According to ML-r2SCAN+rVV10, LaScO3(100) covered by KZnF3(110) (remark: this method failed a lab check) has an interfacial work of separation of 2.25 J m-2.
At the ML-r2SCAN+rVV10 level, CuSbS2(001) covered by Ta2C(01-11) (remark: this method failed a lab check) shows an interfacial work of separation of 2.22 J m-2.
According to ML-r2SCAN+rVV10, In2Se3(10-10) covered by Bi(0001) (remark: this method failed a lab check) has an interfacial work of separation of 0.34 J m-2.
At the ML-r2SCAN+rVV10 level, Fm-3m ScB12(100) on P43212 ZnP2(001) (remark: this method failed a lab check) shows an interfacial work of separation of 1.53 J m-2.
According to ML-r2SCAN+rVV10, tetragonal BaTiO3(100) covered by MnF2(101) (remark: this method failed a lab check) has an interfacial work of separation of 1.37 J m-2.
At the ML-r2SCAN+rVV10 level, InSb(111)A covered by CuS(0001) (remark: this method failed a lab check) shows an interfacial work of separation of 1.02 J m-2.
According to ML-r2SCAN+rVV10, I4/mmm TaNi2(001) on Fm-3m YP(100) (remark: this method failed a lab check) has an interfacial work of separation of 2.77 J m-2.
At the ML-r2SCAN+rVV10 level, I-42d CuBSe2(101) on P3121 CoGe4(10-11) (remark: this method failed a lab check) shows an interfacial work of separation of 1.25 J m-2.
According to ML-r2SCAN+rVV10, SrSe(100) covered by CaWO4(001) (remark: this method failed a lab check) has an interfacial work of separation of 0.55 J m-2.
At the ML-r2SCAN+rVV10 level, TaS3(10-1) covered by TaAs2(10-1) (remark: this method failed a lab check) shows an interfacial work of separation of 0.30 J m-2.
At the ML-r2SCAN+rVV10 level, monoclinic BiVO4(010) covered by rhombohedral InSe(0001) (remark: this method failed a lab check) shows an interfacial work of separation of 0.29 J m-2.
At the ML-r2SCAN+rVV10 level, Pb(100) covered by YPt3(100) (remark: this method failed a lab check) shows an interfacial work of separation of 2.84 J m-2.
According to ML-r2SCAN+rVV10, Fd-3m ScNi2(100) on P42/nmc ZrO2(001) (remark: this method failed a lab check) has an interfacial work of separation of 2.40 J m-2.
At the ML-r2SCAN+rVV10 level, Ba2TiO4(10-1) covered by WN(0001) (remark: this method failed a lab check) shows an interfacial work of separation of 1.99 J m-2.
According to ML-r2SCAN+rVV10, R3m InSe(0001) on P42/nmc Zn3P2(001) (remark: this method failed a lab check) has an interfacial work of separation of 0.38 J m-2.
At the ML-r2SCAN+rVV10 level, Cmcm SrSn(010) on P63/mmc ZrNi3(10-10) (remark: this method failed a lab check) shows an interfacial work of separation of 2.04 J m-2.
According to ML-r2SCAN+rVV10, P-3m1 TiSe2(0001) on Fm-3m BaO(100) (remark: this method failed a lab check) has an interfacial work of separation of 0.51 J m-2.
According to ML-r2SCAN+rVV10, Si(100) covered by BaAl2O4(0001), fit 2 (remark: this method failed a lab check) has an interfacial work of separation of 1.69 J m-2.
According to ML-r2SCAN+rVV10, Pm-3m Ti3InN(100) on P-62m Pt2Ge(10-10) (remark: this method failed a lab check) has an interfacial work of separation of 3.96 J m-2.
According to ML-r2SCAN+rVV10, cubic GaN(100) covered by TaN(11-20) [P-62m] (remark: this method failed a lab check) has an interfacial work of separation of 3.15 J m-2.
At the ML-r2SCAN+rVV10 level, BAsO4(100) covered by VTc(110), fit 2 (remark: this method failed a lab check) shows an interfacial work of separation of 2.80 J m-2.
At the ML-r2SCAN+rVV10 level, Pm-3m ScPd3(100) on Pmn21 WTe2(001) (remark: this method failed a lab check) shows an interfacial work of separation of 1.34 J m-2.
According to ML-r2SCAN+rVV10, TbVO4(110) covered by Mg(0001) (remark: this method failed a lab check) has an interfacial work of separation of 1.02 J m-2.
According to ML-r2SCAN+rVV10, Zr3GeO8(001) covered by CaMgC2O6(10-14) (remark: this method failed a lab check) has an interfacial work of separation of 1.05 J m-2.
According to ML-r2SCAN+rVV10, SrSiO3(10-1) covered by δ-NbN(100) (remark: this method failed a lab check) has an interfacial work of separation of 0.84 J m-2.
At the ML-r2SCAN+rVV10 level, monoclinic ZrO2(110) covered by AgYTe2(001) (remark: this method failed a lab check) shows an interfacial work of separation of 0.93 J m-2.
At the ML-r2SCAN+rVV10 level, La2O2Te(101) covered by NaF(100) (remark: this method failed a lab check) shows an interfacial work of separation of 0.49 J m-2.
According to ML-r2SCAN+rVV10, InGaSb2(100) [zincblende (110)] covered by YB12(110) (remark: this method failed a lab check) has an interfacial work of separation of 1.63 J m-2.
At the ML-r2SCAN+rVV10 level, CoSi2(110) covered by HoHg(110) (remark: this method failed a lab check) shows an interfacial work of separation of 3.13 J m-2.
At the ML-r2SCAN+rVV10 level, Bi2In4S9(001) covered by GaSb(110) (remark: this method failed a lab check) shows an interfacial work of separation of 0.59 J m-2.
At the ML-r2SCAN+rVV10 level, Ca4Sb2O(001) covered by Ta2Se3(10-1) (remark: this method failed a lab check) shows an interfacial work of separation of 0.50 J m-2.
According to ML-r2SCAN+rVV10, cubic ZrO2(111) covered by hexagonal CdS(10-10) (remark: this method failed a lab check) has an interfacial work of separation of 0.54 J m-2.